## amorphous SiO2/HfO2 with an oxide layer of 75% Mo and 25% Ca
ML-r2SCAN results
remark: a learned potential made the glass; this method failed a lab check; the HfO2 is largely crystalline
ΔVth: -0.419 V

## (Ca,Ce)Ox-inserted amorphous SiO₂/HfO₂ (inserted cations: 75% Ca, 25% Ce)
ML-r2SCAN results
remark: a learned potential made the glass; this method failed a lab check; the HfO2 is largely crystalline
ΔVth: -0.752 V

## amorphous SiO2/HfO2 with an oxide layer of 75% Ti and 25% Mg
ML-r2SCAN results
remark: a learned potential made the glass; this method failed a lab check; the HfO2 is largely crystalline
ΔVth: -0.132 V

## (Gd,Mg)Ox-inserted amorphous SiO₂/HfO₂ (inserted cations: 75% Gd, 25% Mg)
ML-r2SCAN results
remark: a learned potential made the glass; this method failed a lab check; the HfO2 is largely crystalline
ΔVth: -0.439 V

## amorphous SiO2/HfO2 with an oxide layer of 50% Lu and 50% Ta
ML-r2SCAN results
remark: a learned potential made the glass; this method failed a lab check; the HfO2 is largely crystalline
ΔVth: -0.075 V

## (Dy,Mo)Ox-inserted amorphous SiO₂/HfO₂ (inserted cations: 50% Dy, 50% Mo)
ML-r2SCAN results
remark: a learned potential made the glass; this method failed a lab check; the HfO2 is largely crystalline
ΔVth: -0.237 V

## a-SiO₂/HgO_x/a-HfO₂ (3.6×10¹⁴ Hg atoms/cm² in the interlayer)
ML-r2SCAN results
remark: a learned potential made the glass; this method failed a lab check; the HfO2 is largely crystalline
ΔVth: -0.661 V

## amorphous SiO2/HfO2 with an oxide layer of 75% B and 25% Ca
ML-r2SCAN results
remark: a learned potential made the glass; this method failed a lab check; the HfO2 is largely crystalline
ΔVth: -0.463 V

## (Ag,Zr)Ox-inserted amorphous SiO₂/HfO₂ (inserted cations: 50% Ag, 50% Zr)
ML-r2SCAN results
remark: a learned potential made the glass; this method failed a lab check; the HfO2 is largely crystalline
ΔVth: -0.677 V

## (Na,W)Ox-inserted amorphous SiO₂/HfO₂ (inserted cations: 75% Na, 25% W)
ML-r2SCAN results
remark: a learned potential made the glass; this method failed a lab check; the HfO2 is largely crystalline
ΔVth: -1.351 V

## a-SiO₂/SmO_x/a-HfO₂ (3.6×10¹⁴ Sm atoms/cm² in the interlayer)
ML-r2SCAN results
remark: a learned potential made the glass; this method failed a lab check; the HfO2 is largely crystalline
ΔVth: -0.492 V

## (W,Na)Ox-inserted amorphous SiO₂/HfO₂ (inserted cations: 75% W, 25% Na)
ML-r2SCAN results
remark: a learned potential made the glass; this method failed a lab check; the HfO2 is largely crystalline
ΔVth: -0.670 V

## (Sm,Ga)Ox-inserted amorphous SiO₂/HfO₂ (inserted cations: 50% Sm, 50% Ga)
ML-r2SCAN results
remark: a learned potential made the glass; this method failed a lab check; the HfO2 is largely crystalline
ΔVth: -0.252 V

## (Mo,Ga)Ox-inserted amorphous SiO₂/HfO₂ (inserted cations: 75% Mo, 25% Ga)
ML-r2SCAN results
remark: a learned potential made the glass; this method failed a lab check; the HfO2 is largely crystalline
ΔVth: -0.110 V

## amorphous SiO2/HfO2 with an oxide layer of 50% Bi and 50% Rb
ML-r2SCAN results
remark: a learned potential made the glass; this method failed a lab check; the HfO2 is largely crystalline
ΔVth: -1.466 V

## a-SiO₂/NdO_x/a-HfO₂ (10.9×10¹⁴ Nd atoms/cm² in the interlayer)
ML-r2SCAN results
remark: a learned potential made the glass; this method failed a lab check; the HfO2 is largely crystalline
ΔVth: -0.574 V

## (Ga,Sm)Ox-inserted amorphous SiO₂/HfO₂ (inserted cations: 75% Ga, 25% Sm)
ML-r2SCAN results
remark: a learned potential made the glass; this method failed a lab check; the HfO2 is largely crystalline
ΔVth: -0.084 V

## (Ti,La)Ox-inserted amorphous SiO₂/HfO₂ (inserted cations: 75% Ti, 25% La)
ML-r2SCAN results
remark: a learned potential made the glass; this method failed a lab check; the HfO2 is largely crystalline
ΔVth: -0.219 V

## amorphous SiO2/HfO2 with an oxide layer of 50% Bi and 50% Ta
ML-r2SCAN results
remark: a learned potential made the glass; this method failed a lab check; the HfO2 is largely crystalline
ΔVth: -0.465 V

## (Lu,Ti)Ox-inserted amorphous SiO₂/HfO₂ (inserted cations: 75% Lu, 25% Ti)
ML-r2SCAN results
remark: a learned potential made the glass; this method failed a lab check; the HfO2 is largely crystalline
ΔVth: -0.150 V

## (In,Bi)Ox-inserted amorphous SiO₂/HfO₂ (inserted cations: 75% In, 25% Bi)
ML-r2SCAN results
remark: a learned potential made the glass; this method failed a lab check; the HfO2 is largely crystalline
ΔVth: -0.348 V

## (Sr,V)Ox-inserted amorphous SiO₂/HfO₂ (inserted cations: 75% Sr, 25% V)
ML-r2SCAN results
remark: a learned potential made the glass; this method failed a lab check; the HfO2 is largely crystalline
ΔVth: -0.917 V

## amorphous SiO2/HfO2 with an oxide layer of 50% Sr and 50% Li
ML-r2SCAN results
remark: a learned potential made the glass; this method failed a lab check; the HfO2 is largely crystalline
ΔVth: -1.055 V

## amorphous SiO2/HfO2 with an oxide layer of 75% Ba and 25% Ti
ML-r2SCAN results
remark: a learned potential made the glass; this method failed a lab check; the HfO2 is largely crystalline
ΔVth: -1.120 V